Crystal & Symmetry & System & Functional & Remark & Transition level above valence band (0/-1) [eV] \\
\hline
rhombohedral ScInSe$_{2}$ & #160 & nitrogen dopant on a selenium site & ML-r2SCAN+rVV10 with HSE06 band edges & further charges may be stable & 0.01 \\
tetragonal Cu$_{2}$ZnSnS$_{4}$ & #121 & iron dopant on a tin site & ML-HSE & further charges may be stable & 0.14 \\
rhombohedral Ca$_{4}$CdS$_{5}$ & #160 & chlorine dopant on a sulfur site & ML-r2SCAN+rVV10 with HSE06 band edges & further charges may be stable & 3.03 \\
La2W3O12 & Pbcn & O vacancy & ML-DD-RSH-CAM & further charges may be stable & 7.60 \\
monoclinic Y$_{3}$CO$_{3}$ & #12 & nitrogen dopant on an oxygen site & ML-HSE & further charges may be stable & 0.25 \\
BaNiO3 & P63/mmc & interstitial H & ML-r2SCAN with HSE06 band edges & further charges may be stable & 2.85 \\
monoclinic Ca$_{2}$Zn$_{3}$F$_{10}$ & #12 & sulfur dopant on a fluorine site & ML-HSE & further charges may be stable & 3.37 \\
boron subarsenide (B$_{6}$As) & - & carbon dopant on an arsenic site & ML-r2SCAN with HSE06 band edges & further charges may be stable & 0.43 \\
TiRbF₅ & Cmce, No. 64 & aluminum-on-titanium substitution (AlTi) & ML-HSE & further charges may be stable & 2.01 \\
orthorhombic SnS$_{2}$ & #43 & nitrogen dopant on a sulfur site & ML-DD-RSH-CAM & further charges may be stable & 2.07 \\
triclinic CsSbH$_{2}$Cl$_{8}$ & #2 & cerium dopant on an antimony site & ML-HSE & further charges may be stable & 1.56 \\
trigonal Sc$_{2}$ZrO$_{5}$ & #157 & scandium vacancy & ML-r2SCAN with HSE06 band edges & further charges may be stable & 1.34 \\
hexagonal W$_{3}$S$_{7}$ & #185 & sulfur vacancy & ML-DD-RSH-CAM & further charges may be stable & 1.24 \\
triclinic ScPSe$_{3}$O & #2 & zirconium dopant on a scandium site & ML-r2SCAN+rVV10 with HSE06 band edges & further charges may be stable & 1.96 \\
WO2 & R3m & O on W's site & ML-r2SCAN+rVV10 with HSE06 band edges & further charges may be stable & 0.98 \\
RaAl4O7 & Pmn21 & Co on Al's site & ML-HSE & further charges may be stable & 2.82 \\
orthorhombic Zn$_{2}$SnSiN$_{4}$ & #31 & zirconium dopant on a nitrogen site & ML-DD-RSH-CAM & further charges may be stable & 2.86 \\
orthorhombic ordered Sn$_{0.5}$Ge$_{0.5}$S & #33 & aluminum dopant on a germanium site & ML-r2SCAN with HSE06 band edges & further charges may be stable & 1.00 \\
rhombohedral PtS$_{2}$ & #166 & arsenic dopant on a sulfur site & ML-HSE & further charges may be stable & 0.79 \\
rhombohedral MgSc$_{2}$S$_{4}$ & #166 & sulfur-on-scandium antisite & ML-r2SCAN+rVV10 with HSE06 band edges & further charges may be stable & 1.29 \\
monoclinic Zn(N$_{3}$)$_{2}$ & #14 & carbon dopant on a nitrogen site & ML-r2SCAN+rVV10 with HSE06 band edges & further charges may be stable & 1.55 \\
orthorhombic Li$_{3}$PO$_{4}$ & #31 & holmium dopant on a lithium site & ML-HSE & further charges may be stable; 4f levels left out & 7.20 \\
hexagonal AlSb & #186 & germanium dopant on an antimony site & ML-r2SCAN+rVV10 with HSE06 band edges & further charges may be stable & 0.06 \\
monoclinic GaAl$_{2}$N$_{3}$ & #9 & ruthenium dopant on a nitrogen site & ML-HSE & further charges may be stable & 3.02 \\
orthorhombic Ca$_{2}$TiO$_{4}$ & #62 & cadmium dopant on a titanium site & ML-r2SCAN with HSE06 band edges & further charges may be stable & 2.08 \\
αII-VO(PO$_{4}$) & - & silicon dopant on a vanadium site & ML-HSE & further charges may be stable & 1.34 \\
tetragonal Li$_{2}$CN$_{2}$ & #139 & oxygen dopant on a nitrogen site & ML-HSE & further charges may be stable & 3.65 \\
orthorhombic SrLa$_{3}$SbSe$_{4}$ & #62 & carbon dopant on an antimony site & ML-r2SCAN+rVV10 with HSE06 band edges & further charges may be stable & 0.27 \\
monoclinic SiO$_{2}$ & #9 & fluorine dopant on an oxygen site & ML-r2SCAN with HSE06 band edges & further charges may be stable & 5.13 \\
NbAgRb₂Se₄ & Fddd, No. 70 & nitrogen-on-selenium substitution (NSe) & ML-DD-RSH-CAM & further charges may be stable & 1.32 \\
Al4C2SeS & I-4 & Si on C's site & ML-DD-RSH-CAM & further charges may be stable & 2.83 \\
trigonal CaIn$_{2}$P$_{2}$ & #149 & phosphorus vacancy & ML-r2SCAN+rVV10 with HSE06 band edges & further charges may be stable & 0.49 \\